Hf2Sn4V2O13 in P1 | ML-r²SCANh | formation energy -2.46 eV/atom
Al2SnO5 in P-3m1, neutral O monovacancy, O-rich | ML-DFT-r2SCAN | formation energy 3.80 eV
a-Ba0.57Sr0.43O0.419N0.387 | ML-r²SCAN+rVV10 (remark: a learned potential made the glass) | density 4.78 g/cm³
Au3Si in Pmmn | ML-PBEsol+SOC | phonon-limited resistivity at 300 K 22.0 μΩ cm